Surrogate-model predictions for possibly hypothetical materials (not calculations).

| Crystal | Space group | System | Theory | Result |
|---|---|---|---|---|
| fcc titanium | - | dilute-limit V incorporation | ML-r2SCAN meta-GGA | heat of solution from its element 0.33 eV |
| Fe2OF3 | Amm2, #38 | - | ML-HSE06 hybrid DFT | electronic permittivity 3.40 |